Surrogate-model predictions for real and hypothetical materials (not simulated directly):

ML-r2SCAN with hybrid band edges predicts that amorphous Nd1O0.91N0.39 on 4H-SiC (remark: a learned potential made the glass; this method failed a lab check; 4f levels left out) has a ΔEc (Nd1O0.91N0.39 relative to 4H-SiC) of -0.6 eV.
ML-PBEsol predicts that PtAuBi4 (space group P21/c) has a G-modulus of 27 GPa.